Machine-learning estimates, not calculations

TaB2 (10-11)/TmNiSb (100) stack by ML-predicted r2SCAN+rVV10 (remark: this method failed a lab check: work of separation) -> work of separation 2.4 J/m²
W5Si3 (100)/RbDyS2 (0001) stack by ML-predicted r2SCAN+rVV10 (remark: this method failed a lab check: work of separation) -> work of separation 0.4 J/m²
Cu2GeTe3 (010)/Mo3Ge (100) stack by ML-predicted r2SCAN+rVV10 -> work of separation 2.5 J/m²
interface between Ce (111) and YVO4 (100) by ML-predicted r2SCAN+rVV10 (remark: this method failed a lab check: a work of adhesion's change between two substrates) -> work of separation 1.8 J/m²
Mo2C (010)/CoB (001) stack by ML-predicted r2SCAN+rVV10 -> work of separation 4.8 J/m²
WSi2 (110)/Nb3Sn (111) stack by ML-predicted r2SCAN+rVV10 -> work of separation 4.3 J/m²
PdSb2 (110)/Mg2Si (110) stack by ML-predicted r2SCAN+rVV10 (remark: this method failed a lab check: work of separation) -> work of separation 1.6 J/m²
TiGa3 (101)/CaGeN2 (110) stack by ML-predicted r2SCAN+rVV10 (remark: this method failed a lab check: work of separation) -> work of separation 2.1 J/m²
MgCN2 (01-12)/ThSiO4 (110) stack by ML-predicted r2SCAN+rVV10 -> work of separation 1.1 J/m²
Im-3m Mo(111) on C2221 Y3TaO7(110) by ML-predicted r2SCAN+rVV10 (remark: this method failed a lab check: work of separation) -> work of separation 1.9 J/m²
BaWO4 (101)/Ge2Sb2Te5 (0001) stack by ML-predicted r2SCAN+rVV10 -> work of separation 0.3 J/m²
Mo3Ge (111)/TlErS2 (0001) stack by ML-predicted r2SCAN+rVV10 (remark: this method failed a lab check: work of separation) -> work of separation 1.4 J/m²